Estimates from a network trained on simulations:

Compound & Space group & Case & Theory & Remark & Result \\
\hline
Sc$_{4}$CoGa$_{12}$ & P1, no. 1 & - & ML-r²SCAN & - & predicted band gap 0.00 eV \\
YZrSbO$_{6}$ & P312, no. 149 & - & ML-PBE0 & - & static permittivity 16.0 \\
tetragonal LaOBr(001)/cubic BaO(100) heterostructure & - & - & ML-r2SCAN+rVV10 with HSE06 band edges & - & valence offset (film less substrate) -3.40 eV \\
Cs$_{6}$HI$_{3}$F$_{2}$ & C2/m, no. 12 & - & ML-r2SCAN+rVV10 & - & mean electron mass 0.72 electron masses \\
Co$_{2}$Ru$_{3}$ & P$\bar{3}$m1, no. 164 & - & ML-r²SCAN & - & plasma frequency 5.49 eV \\
In$_{0.75}$Al$_{0.25}$P$_{0.9375}$Sb$_{0.0625}$/CdS interface, pseudomorphic on InP(001) & - & - & ML-HSE06 + SOC & this method failed a lab check & electron barrier from the first layer into the second -0.51 eV \\
P-3m1 ZrSe2(0001) on Pm-3m SrTiO3(100) & - & - & ML-r2SCAN+rVV10 with HSE06 band edges & - & valence offset (film less substrate) 0.70 eV \\
SnGa$_{2}$GeN$_{4}$ & Pmn2$_{1}$, no. 31 & (010) slab & ML-r²SCAN & - & surface energy 0.92 J/m² \\